Estimated by a model fitted to DFT

3C-SiC, complex of an extra, interstitial Co atom and a Mn interstitial by surrogate HSE06 -> charge-conserving binding energy for Co_i(+1) + Mn_i(0) + e⁻ → Co_i–Mn_i(0) 0.72 eV
monoclinic HfO2, Co_i interstitial beside Sn on the Hf site by ML-predicted HSE06 -> binding energy for E_F pinned at mid-gap 0.14 eV
beta-Ga2O3 [C2/m], substitutional Ca on the Ga site directly beside substitutional Ag on the Ga site by surrogate HSE06 -> reaction energy gain for Ag_Ga(0) + Ca_Ga(0) → Ag_Ga–Ca_Ga(0) 0.62 eV
hexagonal GaN, one Ge atom in place of a host Ga atom in the first coordination shell of an extra Li atom between lattice sites by surrogate HSE06 -> binding energy evaluated at the conduction band's bottom -0.47 eV
diamond cubic Si [Fd-3m], one Fe atom in an interstitial position directly beside substitutional S on the Si site by surrogate HSE06 -> fixed-charge binding energy (q = +1) 0.73 eV
BN [F-43m], C on B's site next to Lu on B's site by surrogate HSE06 -> binding energy evaluated at the conduction band's bottom 1.2 eV